Learned estimates of DFT results for materials that may not exist (not first-principles results):

[ML-r2SCAN] Co2Si on GaP(001): interface energy per unit area = 1.39 J m-2
[ML-r²SCAN+rVV10] Sn(100) on WSi-ended W5Si3(110) (W5Si3 structure) (remark: this method failed a lab check): ideal work of separation (W_sep) = 2.61 J m-2
[ML-r2SCAN] CuB4O7 (Cmcm), at 300 K: monoisotopic lattice thermal conductivity = 31.6 W/(m K)
[ML-r2SCAN] V₅BeTl₄O₁₅Cl (P4, #75): shear modulus μ = 17.8 GPa
[ML-r2SCAN] crystalline ReGa/amorphous SiO₂ stack (remark: a learned potential made the glass; this method failed a lab check): effective metal work function = 4.36 eV
[ML-r2SCAN] non-crystalline (TeO₂)₀.₆₁(WO₃)₀.₃₉ (remark: a learned potential made the glass): static k value = 22.6
[ML-r²SCAN+rVV10] NpYNa₂TeS₃ (Cc, #9): me* = 0.67 mₑ
[ML-r2SCAN] MnRb₂H₆(100) surface (Cmcm, #63), from the bulk band edges: E_vac − E_VBM = 4.54 eV
[ML-HSE06 with spin–orbit coupling] Si₀.₆₈₇₅Ge₀.₃₁₂₅/GaAs heterostructure grown on Si(001) (remark: this method failed a lab check): valence band step from GaAs to Si₀.₆₈₇₅Ge₀.₃₁₂₅ = -0.18 eV
[ML-r²SCAN+rVV10] non-crystalline Si₅₈C₃₄N₈ (at.%, ρ = 2.505 g/cm³) (remark: a learned potential made the glass): energy of formation = 0.11 eV per atom
[ML-r2SCAN] non-crystalline Si₀.₉₁Sc₀.₀₉O₁.₇₂₉N₀.₁₅ (remark: a learned potential made the glass): ΔEf = -2.79 eV per atom
[ML-r²SCAN+rVV10] non-crystalline Y₀.₄₉Ti₀.₃₄Mg₀.₀₉Al₀.₀₈O₀.₆₃₄N₀.₆₆ (remark: a learned potential made the glass): elastic modulus = 124 GPa
[an ML model of the study of adsorption in HSE06+D4 (starting from r²SCAN's structures)] SnY₂BaSe₆(210) surface (Pnma, #62): ΔE_O* (HSE06+D4) = 0.89 eV
[ML-r²SCAN with HSE06 band edges] beta-LaS₂, B at an interstitial site (Bᵢ), defect formation energy minimized over growth conditions (remark: further charges may be stable): formation energy ΔEf with the Fermi level at the center of the bandgap = 1.87 eV
[ML-r2SCAN] SrAg3GaSe4 (Fdd2), (111) surface: E_vac − E_VBM = 5.09 eV
[ML-r2SCAN] GaCuOS (C2/m, #12): bulk modulus B = 82 GPa